formula & method & remark & result \\
\hline
amorphous Si38La34Zr15B13 oxide & ML-r2SCAN+rVV10 & a learned potential made the glass & E_form -3.33 eV/atom \\
YTe/Ge(111) metal-semiconductor junction & ML-r2SCAN with HSE06 band edges & this method failed a lab check & n-SBH 0.50 eV \\
Ga(010)–LaGaO3(120) (orthorhombic perovskite type) interface & ML-r2SCAN+rVV10 & this method failed a lab check & work of separation 1.10 J/m2 \\
a-Si0.63Zr0.25Y0.12O1.435N0.337 & ML-r2SCAN+rVV10 & a learned potential made the glass & E 105 GPa \\